Predictions of a model fitted to DFT for materials that may not exist (not simulated directly):

interface between ZrxSi1−xO2 (x = 0.9) and Ga2AsSb; ML-r2SCAN with hybrid band edges (remark: a learned potential made the glass; this method failed a lab check); conduction-band offset ΔEc (Zr0.9Si0.1O2 relative to Ga2AsSb): 2.11 eV